Surrogate-model predictions

Formula  Functional  Remark  Work of separation [J/m²]
potassium (110) coating on vanadium monoboride (101)  surrogate r²SCAN+rVV10  this method has passed no lab check, and failed one on pairs that react  1.17
film of trigonal erbium oxyselenide (01-11) on rhombohedral calcium cyanamide (01-12)  surrogate r²SCAN+rVV10  -  0.74
film of orthorhombic copper antimony disulfide (001) on tetragonal Cu2CdSnTe4 (001)  surrogate r²SCAN+rVV10  -  0.47
film of cubic SrPd2 (100) on orthorhombic chromium tetraboride (101)  surrogate r²SCAN+rVV10  -  2.95
film of trigonal IrGe4 (0001) on cubic tantalum (100)  surrogate r²SCAN+rVV10  -  4.25
film of orthorhombic IrGe (011) on orthorhombic Ba2ZnBi2 (011)  surrogate r²SCAN+rVV10  this method failed a lab check: work of separation  1.6
film of cubic VTc (111) on orthorhombic TaNi3 (001)  surrogate r²SCAN+rVV10  -  4.29
film of tetragonal Ti4O5 (100) on cubic potassium sulfide (111)  surrogate r²SCAN+rVV10  this method failed a lab check: work of separation  0.54
film of orthorhombic thallium(III) fluoride (101) on cubic manganese sulfide (100)  surrogate r²SCAN+rVV10  -  1.62
film of tetragonal Sr2ZnN2 (001) on rhombohedral RbTmS2 (0001)  surrogate r²SCAN+rVV10  -  0.24
film of cubic scandium trialuminide (100) on orthorhombic CaAg (001)  surrogate r²SCAN+rVV10  -  1.95
film of orthorhombic V2B3 (010) on tetragonal ruthenium dioxide (100)  surrogate r²SCAN+rVV10  -  5.1
film of orthorhombic zirconium disilicide (021) on rhombohedral HgIn (01-12)  surrogate r²SCAN+rVV10  -  1.33
film of orthorhombic barium zinc oxysulfide (010) on hexagonal lithium peroxide (10-10)  surrogate r²SCAN+rVV10  -  0.42
film of orthorhombic Sr2Sn (001) on orthorhombic sodium magnesium fluoride (010)  surrogate r²SCAN+rVV10  -  0.57
film of cubic ZrRh3 (100) on tetragonal praseodymium oxyiodide (001)  surrogate r²SCAN+rVV10  this method failed a lab check: work of separation  1